# A fitted model's guesses

At the ML-r²SCAN+rVV10 level, monoclinic HfO₂(111̄) on NbAu₂(101̄0) (remark: this method failed a lab check) shows an interfacial work of separation of 2.61 J/m^2.
At the ML-r²SCAN+rVV10 level, P6/mmm TaB2(0001) on P6/mmm ZrB2(0001) (remark: this method failed a lab check) shows an interfacial work of separation of 6.88 J/m^2.
According to ML-r²SCAN+rVV10, Fm-3m DyH2(111) on Pmn21 Ag3PSe4(010) (remark: this method failed a lab check) has an interfacial work of separation of 1.50 J/m^2.
At the ML-r²SCAN+rVV10 level, Immm Ti3B4(001) on Cmce LaOS(111), fit 2 (remark: this method failed a lab check) shows an interfacial work of separation of 2.34 J/m^2.
According to ML-r²SCAN+rVV10, SrMg₂Bi₂(0001) on tetragonal BaTiO₃(110), fit 2 (remark: this method failed a lab check) has an interfacial work of separation of 1.03 J/m^2.
At the ML-r²SCAN+rVV10 level, TiSb₂(101) on Ta₂O₅(110) (remark: this method failed a lab check) shows an interfacial work of separation of 1.07 J/m^2.
At the ML-r²SCAN+rVV10 level, trigonal Si₃N₄(101̄0) on Sr₃SiO(100) (remark: this method failed a lab check) shows an interfacial work of separation of 2.61 J/m^2.
According to ML-r²SCAN+rVV10, CaTiO₃(100) on GaAsO₄(0001) (remark: this method failed a lab check) has an interfacial work of separation of 1.48 J/m^2.
At the ML-r²SCAN+rVV10 level, Ag₃Sn(100) on PrHg(100), fit 3 (remark: this method failed a lab check) shows an interfacial work of separation of 2.23 J/m^2.
According to ML-r²SCAN+rVV10, F-43m BAs(110) on Fm-3m LaP(100) (remark: this method failed a lab check) has an interfacial work of separation of 0.72 J/m^2.
At the ML-r²SCAN+rVV10 level, Y₂S₃(101̄) on Ba₃W₂O₉(112̄3), fit 2 (remark: this method failed a lab check) shows an interfacial work of separation of 0.85 J/m^2.
According to ML-r²SCAN+rVV10, Fm-3m Fe3Si(111) on I41md NbP(001) (remark: this method failed a lab check) has an interfacial work of separation of 4.43 J/m^2.
According to ML-r²SCAN+rVV10, P63/mmc Ti2AlN(0001) on I-42d CuBSe2(110) (remark: this method failed a lab check) has an interfacial work of separation of 3.07 J/m^2.
At the ML-r²SCAN+rVV10 level, P63mc AlN(10-10) on Fddd Ag2SO4(011) (remark: this method failed a lab check) shows an interfacial work of separation of 1.85 J/m^2.
At the ML-r²SCAN+rVV10 level, hexagonal CdSe(112̄0) on Nb₂₁S₈(100) (remark: this method failed a lab check) shows an interfacial work of separation of 1.86 J/m^2.
According to ML-r²SCAN+rVV10, LaTe(100) on TmOI(001) (remark: this method failed a lab check) has an interfacial work of separation of 0.31 J/m^2.
At the ML-r²SCAN+rVV10 level, PdHg(110) on GaAs(110) (remark: this method failed a lab check) shows an interfacial work of separation of 1.18 J/m^2.
According to ML-r²SCAN+rVV10, Fm-3m Ir2P(100) on P63/mmc MoTe2(0001) (remark: this method failed a lab check) has an interfacial work of separation of 1.78 J/m^2.
According to ML-r²SCAN+rVV10, CaAg(010) on ScAl₃(111) (remark: this method failed a lab check) has an interfacial work of separation of 1.56 J/m^2.
According to ML-r²SCAN+rVV10, TlCl(110) on Ca₂SnO₄(010) (remark: this method failed a lab check) has an interfacial work of separation of 1.00 J/m^2.
At the ML-r²SCAN+rVV10 level, In(101) on SiS₂(010) (remark: this method failed a lab check) shows an interfacial work of separation of 0.23 J/m^2.
At the ML-r²SCAN+rVV10 level, RbBr(100) on SiO₂(100) (P4₁2₁2) (remark: this method failed a lab check) shows an interfacial work of separation of 1.09 J/m^2.
At the ML-r²SCAN+rVV10 level, C2/m NbSb2(10-1) on Cmc21 Al4CO4(110) (remark: this method failed a lab check) shows an interfacial work of separation of 0.60 J/m^2.
According to ML-r²SCAN+rVV10, NdZn(100) on YOF(0001), fit 2 (remark: this method failed a lab check) has an interfacial work of separation of 0.59 J/m^2.